Surrogate-model predictions

* baddeleyite-type HfO2, Si-La pair (Si_{O}–La_{Hf}): surrogate HSE06 hybrid DFT pairing energy (energy cost of separating the pair) for neutral pair from neutral constituents 3.15 eV
* 4H-SiC (P63mc), Ga on C's site next to interstitial O: ML-HSE06 hybrid DFT pairing energy (energy cost of separating the pair) for (Ga_{C}-O_{i}) (q = 0) formed from Ga_{C} (q = 0) + O_{i} (q = 0) 0.93 eV